Estimates for ideal, clean interfaces

YGe (010)/ThN (111); surrogate r2SCAN+rVV10; work of separation W_sep 2.24 J m⁻²
Sr-terminated SrMoO₃ (001)–Ga (010) interface; surrogate r2SCAN+rVV10 (remark: this method has passed no lab check, and failed one on pairs that react); work of separation W_sep 1.1 J m⁻²
Pt₃Ge₂ (001)/TiSi₂ (111) [Fddd]; surrogate r2SCAN+rVV10; work of separation W_sep 2.07 J m⁻²
Si (100)/Bi₂GeTe₄ (0001); surrogate r2SCAN+rVV10; work of separation W_sep 0.74 J m⁻²
TaN (10-10) [P-62m]/Nb₃Te (110); surrogate r2SCAN+rVV10; work of separation W_sep 4.74 J m⁻²
I41/amd YSi2(103) on Fm-3m Rh2P(100); surrogate r2SCAN+rVV10; work of separation W_sep 5.09 J m⁻²
NbGe₂ (0001)/ZrSi₂ (010); surrogate r2SCAN+rVV10; work of separation W_sep 3.2 J m⁻²
ZrTe (11-20)/OsP₂ (010); surrogate r2SCAN+rVV10 (remark: this method failed a lab check: work of separation); work of separation W_sep 1.93 J m⁻²
Cmcm TaB(111) on R-3m RbSmO2(10-11); surrogate r2SCAN+rVV10 (remark: this method failed a lab check: work of separation); work of separation W_sep 0.66 J m⁻²
Y₂BiO₂ (001)/Ge (110); surrogate r2SCAN+rVV10 (remark: this method failed a lab check: work of separation); work of separation W_sep 2.45 J m⁻²
Im-3m Li(100) on I41/amd GdVO4(110); surrogate r2SCAN+rVV10 (remark: this method failed a lab check: work of separation); work of separation W_sep 1.5 J m⁻²
Fm-3m ScSe(100) on Fm-3m ZrN(100); surrogate r2SCAN+rVV10; work of separation W_sep 0.88 J m⁻²
HfIr₃ (100)/PrCd (110); surrogate r2SCAN+rVV10; work of separation W_sep 4.13 J m⁻²
P63/mmc V2AlC(0001) on P21/m HfS3(001); surrogate r2SCAN+rVV10 (remark: this method failed a lab check: work of separation); work of separation W_sep 3.41 J m⁻²
V₂B₃ (010)/TmTl (110); surrogate r2SCAN+rVV10; work of separation W_sep 3.13 J m⁻²
Pb (100)/Cs (100); surrogate r2SCAN+rVV10; work of separation W_sep 0.53 J m⁻²
P63/mmc Ti2GaN(0001) on P-3m1 Ag2F(10-10); surrogate r2SCAN+rVV10; work of separation W_sep 4.22 J m⁻²
BP (100)/Ar (111); surrogate r2SCAN+rVV10; work of separation W_sep 0.11 J m⁻²
Pa-3 PdAs2(110) on Pm-3m YPt3(110); surrogate r2SCAN+rVV10; work of separation W_sep 3.32 J m⁻²
I4/mmm WSi2(110) on P3121 BeF2(10-11); surrogate r2SCAN+rVV10 (remark: this method failed a lab check: work of separation); work of separation W_sep 0.75 J m⁻²
CaMg₂As₂ (10-11)/KHoS₂ (10-14); surrogate r2SCAN+rVV10; work of separation W_sep 0.77 J m⁻²
TiW (100) [bcc (100)]/Nb₃S₄ (10-10); surrogate r2SCAN+rVV10; work of separation W_sep 2.48 J m⁻²
IrO₂ (110)/CuInTe₂ (001); surrogate r2SCAN+rVV10 (remark: this method failed a lab check: work of separation); work of separation W_sep 1.72 J m⁻²
YPt₂ (100)/BiGaO₃ (001); surrogate r2SCAN+rVV10 (remark: this method failed a lab check: work of separation); work of separation W_sep 2.01 J m⁻²
Pt₆Si₅ (001)/PrMg₂ (110); surrogate r2SCAN+rVV10; work of separation W_sep 3.31 J m⁻²
P6/mmm BaAg5(10-10) on I4/mcm SrS2(001); surrogate r2SCAN+rVV10 (remark: this method failed a lab check: work of separation); work of separation W_sep 2.11 J m⁻²
AlB₂ (10-11)/Mo₃Ga (110); surrogate r2SCAN+rVV10; work of separation W_sep 4.31 J m⁻²
MgB₂ (10-11)/GaSb (110); surrogate r2SCAN+rVV10 (remark: this method failed a lab check: work of separation); work of separation W_sep 1.19 J m⁻²
rutile-type SiO₂ (100)–Sn (100) interface; surrogate r2SCAN+rVV10 (remark: this method failed a lab check: a work of adhesion's change between two substrates); work of separation W_sep 0.35 J m⁻²
AuSn (0001)/FePt (001); surrogate r2SCAN+rVV10; work of separation W_sep 3.45 J m⁻²
α-silicon nitride-type Si₃N₄ (10−10)–La (001) interface; surrogate r2SCAN+rVV10 (remark: this method failed its lab check); work of separation W_sep 3.52 J m⁻²
Ta₂C (0001)/NdOBr (001); surrogate r2SCAN+rVV10 (remark: this method failed a lab check: work of separation); work of separation W_sep 0.66 J m⁻²